Approximate values from a learned model for materials that may not exist (not calculations):

Calculations on rhombohedral LiPb(11-20) on a tetragonal SrMoO4(112) substrate with ML-r2SCAN+rVV10 with HSE06 band edges (remark: this method failed a lab check) yield an electron injection barrier of 0.47 eV.
Calculations on the (21-34) facet of Ca3TiO6 (R-3) with ML-r²SCAN yield a surface energy γ of 0.83 J/m2.
With ML-HSE, we obtain for Cu2AuScS4 (Pmma) a predicted band gap of 0.00 eV.
With ML-HSE, we obtain for a vanadium atom occupying a Cu lattice site in Cu3BeO4 (Pmn21) (remark: further charges may be stable) a (+/0) thermodynamic transition level above the valence band edge of 1.96 eV.
Calculations on KCd4As3 (R-3m) with ML-r2SCAN+rVV10 yield an unscreened plasma frequency of 0.37 eV.
With ML-RPBE, we obtain for the (113) facet of Ga3NiAg12 (P4/mmm) a N adsorption energy (RPBE) of 1.26 eV.
With ML-r2SCAN+rVV10, we obtain for neutral V_Te in ordered Cd0.25Zn0.75Te (R3m) (Te-rich) a formation enthalpy of 2.37 eV.
Calculations on RhSi/α-Ga2O3(0001) with ML-r²SCAN yield an interfacial energy σ of 0.71 J/m2.